Machine-learning estimates, not calculations

NdPt$_{2}$(110) on an Au(111) substrate; ML-r2SCAN+rVV10; interfacial work of separation 2.6 J/m2
Zr(10$\bar{1}$0) on a trigonal SiO$_{2}$(01$\bar{1}$1) substrate; ML-r2SCAN+rVV10 (remark: this method failed a lab check: work of separation); interfacial work of separation 2.59 J/m2
Pm-3m LaSn3(111) on P-3m1 SiTe2(10-10); ML-r2SCAN+rVV10; interfacial work of separation 0.76 J/m2
NiSb(10$\bar{1}$0) on a CdP$_{2}$(010) substrate; ML-r2SCAN+rVV10 (remark: this method failed a lab check: work of separation); interfacial work of separation 0.81 J/m2
Ag(001)/TaB(101) stack; ML-r2SCAN+rVV10 (remark: this method has passed no lab check, and failed one on pairs that react); interfacial work of separation 2.33 J/m2
Ni$_{3}$P(100) on a BaO(100) substrate; ML-r2SCAN+rVV10 (remark: this method failed a lab check: work of separation); interfacial work of separation 1.4 J/m2
Ho(10$\bar{1}$0) on an Ir(111) substrate; ML-r2SCAN+rVV10; interfacial work of separation 4.84 J/m2
PdGa(110) on a Pb$_{3}$O$_{4}$(100) substrate; ML-r2SCAN+rVV10 (remark: this method failed a lab check: work of separation); interfacial work of separation 1.47 J/m2